Estimated by a model fitted to DFT

Q: What does surrogate DFT (r2SCAN) give for Mn migration by the vacancy mechanism in MgO (Fm-3m) (rock-salt, on Mg's site, paired with a vacancy of Mg, charge -2)?
A: The migration barrier is 2.06 eV.

Task: estimate the estimated hybrid DFT (HSE06) result for a pair made of Sb at the Ga position and Si at the O position in InGaZnO4 (P2/m) (ordered alloy) (remark: shallow levels aren't counted).
Answer: (8+/6+) level relative to the valence band maximum 0.44 eV

Q: What does ML-hybrid DFT (HSE06) give for N on O's site next to P on O's site in theta-Al2O3 (C2/m)?
A: The binding energy ((N(O)–P(O))^{0} formed from N(O)^{0} + P(O)^{0}, positive if bound) is 1.93 eV.

Task: estimate the ML-hybrid DFT (HSE06) result for migration of the Sb interstitial in AlAs (q = 0).
Answer: migration barrier 0.87 eV

Task: estimate the surrogate hybrid DFT (HSE06) result for a pair made of Nb at the Ga position and a vacancy on the Ga sublattice in GaN.
Answer: binding energy ((Nb(Ga)–V(Ga))^{+} formed from Nb(Ga)^{2+} + V(Ga)^{-}, positive if bound) 1.98 eV

Q: What does surrogate hybrid DFT (HSE06) give for Zr on Hf's site next to interstitial H in monoclinic HfO2 (P21/c)?
A: The binding energy (Fermi level at the host's own trapped hole's level, positive if bound) is 0.01 eV.

Q: What does ML-hybrid DFT (HSE06) give for a pair made of a substitutional Au impurity and a substitutional Pd impurity in Si (remark: shallow levels aren't counted)?
A: The (0/−) level's depth below the conduction band minimum is 0.54 eV.

Q: What does ML-predicted hybrid DFT (HSE06) give for a pair made of Al at the Zn position and Fe at the Zn position in ZnO?
A: The binding energy (Fermi energy at the conduction band edge, positive if bound) is 0.04 eV.

Q: What does estimated hybrid DFT (HSE06) give for a pair made of Cr at an interstitial site and Na at an interstitial site in Ge?
A: The binding energy ((Cr(i)–Na(i))^{+} formed from Cr(i)^{0} + Na(i)^{+}, positive if bound) is 0.37 eV.

Q: What does ML-estimated hybrid DFT (HSE06) give for a pair made of F at the P position and Ge at the In position in InP?
A: The binding energy ((F(P)–Ge(In))^{+} formed from F(P)^{0} + Ge(In)^{+}, positive if bound) is 0.77 eV.

Q: What does ML-hybrid DFT (HSE06) give for a pair made of Be at the Si position and Co at the Si position in zinc blende SiC?
A: The binding energy ((Be(Si)–Co(Si))^{2-} formed from Be(Si)^{2-} + Co(Si)^{0}, positive if bound) is 0.27 eV.

Task: estimate the ML-predicted hybrid DFT (HSE06) result for a pair made of Si at the Ga position and C at an interstitial site in β-Ga2O3 (C2/m).
Answer: binding energy (Fermi energy at the conduction band edge, positive if bound) 0.16 eV